## CdS (space group F-43m), Er_Cd center
ML-r²SCAN+rVV10 with HSE06 band edges results
remark: further charges may be stable; 4f levels left out
(+1/0) donor level below the conduction band: 0.02 eV

## Zr3N4 (space group Pnma), Ta on Zr's site
ML-DFT-HSE06 results
remark: further charges may be stable
(+1/0) donor level below the conduction band: 0.00 eV

## HfS3 (space group Cmcm), F_S center
ML-DD-RSH-CAM results
remark: further charges may be stable
(+1/0) donor level below the conduction band: 0.29 eV

## MgCO3 (space group R-3c), F_O center
ML-DFT-HSE06 results
remark: further charges may be stable
(+1/0) donor level below the conduction band: 3.10 eV

## AgLiCdSiSe4 (space group I-4), Ni_Li center
ML-DFT-HSE06 results
remark: further charges may be stable
(+1/0) donor level below the conduction band: 1.08 eV

## Na2AsTe3 (space group P21/c), Na_i center
ML-r²SCAN+rVV10 with HSE06 band edges results
remark: further charges may be stable
(+1/0) donor level below the conduction band: 0.10 eV

## Y3InS6 (space group Cmc21), Y_S center
ML-r²SCAN with HSE06 band edges results
remark: further charges may be stable
(+1/0) donor level below the conduction band: 0.59 eV

## Ag2O3 (space group Fdd2), F_O center
ML-r²SCAN with HSE06 band edges results
remark: further charges may be stable
(+1/0) donor level below the conduction band: 0.40 eV